Predictions of a model fitted to DFT for materials that may not exist (not first-principles results).

According to ML-r2SCAN, glassy Si22.4Ti12.3Sr2.6O43.9N18.8 (remark: a learned potential made the glass) has an estimated electronic gap counting tail states of 2.12 eV. According to ML-HSE06, glassy antimony-tellurium-sulfur (14 at.% Sb, 12 at.% Te and 74 at.% S) (remark: a learned potential made the glass) has an estimated bandgap energy with band tails omitted of 1.91 eV. At the ML-HSE06 level, amorphous Ge38Ga11Te51 (remark: a learned potential made the glass) shows an estimated bandgap energy with band tails omitted of 1.34 eV. According to ML-r2SCAN+D3, glassy gallium-arsenic-selenium (6 at.% Ga, 13 at.% As and 81 at.% Se) (remark: a learned potential made the glass) has an estimated bandgap energy with band tails omitted of 1.47 eV. According to ML-HSE06, glassy silicon-tellurium-selenium (12 at.% Si, 63 at.% Te and 25 at.% Se) (remark: a learned potential made the glass) has an estimated bandgap energy with band tails omitted of 1.49 eV. At the ML-HSE06 level, glassy gallium-scandium-arsenic-tellurium-selenium (15 at.% Ga, 9 at.% Sc, 11 at.% As, 59 at.% Te and 6 at.% Se) (remark: a learned potential made the glass) shows an estimated bandgap energy with band tails omitted of 1.50 eV. According to ML-r2SCAN+D3, glassy arsenic-antimony-selenium-sulfur (19 at.% As, 5 at.% Sb, 43 at.% Se and 33 at.% S) (remark: a learned potential made the glass) has an estimated bandgap energy with band tails omitted of 1.68 eV. At the ML-r2SCAN+D3 level, glassy gallium-germanium-silicon-tellurium-sulfur (23 at.% Ga, 21 at.% Ge, 8 at.% Si, 34 at.% Te and 14 at.% S) (remark: a learned potential made the glass) shows an estimated bandgap energy with band tails omitted of 1.38 eV. At the ML-r2SCAN level, glassy Mg31.7Ge15.6O32.1N20.5 (remark: a learned potential made the glass) shows an estimated electronic gap counting tail states of 2.56 eV. According to ML-HSE06, amorphous Ge44Ga15Se26Te15 (remark: a learned potential made the glass) has an estimated bandgap energy with band tails omitted of 1.62 eV. According to ML-r2SCAN+D3, amorphous Ge31Se6Te63 (remark: a learned potential made the glass) has an estimated bandgap energy with band tails omitted of 0.93 eV. According to ML-r2SCAN, amorphous Sr47La38Si15 oxide (remark: a learned potential made the glass) has an estimated electronic gap counting tail states of 3.61 eV. According to ML-HSE06, amorphous Si67Al26Ta7 oxynitride with 26% N (remark: a learned potential made the glass) has an estimated electronic gap counting tail states of 4.17 eV. According to ML-r2SCAN+D3, glassy aluminum-germanium-tellurium-selenium (13 at.% Al, 8 at.% Ge, 49 at.% Te and 30 at.% Se) (remark: a learned potential made the glass) has an estimated bandgap energy with band tails omitted of 1.13 eV. According to ML-r2SCAN, glassy Ge35.5O51.6N12.9 (remark: a learned potential made the glass) has an estimated electronic gap counting tail states of 2.72 eV. According to ML-HSE06, glassy Si-Y-Al-O (cation ratio Si:Y:Al = 44:29:27) (remark: a learned potential made the glass) has an estimated electronic gap counting tail states of 5.70 eV.